Surrogate-model predictions

CuAu-type In$_{0.5}$Ga$_{0.5}$As, Na–Co complex (Na$_\text{In}$–Co$_\text{i}$), alloy in an ordered configuration by surrogate HSE -> pairing energy (Na$_\text{In}$[-1] + Co$_\text{i}$[+2] → (Na$_\text{In}$-Co$_\text{i}$)[+1], > 0 is attractive) 1.31 eV